Crystal  Space group  Theory  ion-clamped dielectric constant
Mn3(BO3)2  Pnnm  ML-HSE06  3.27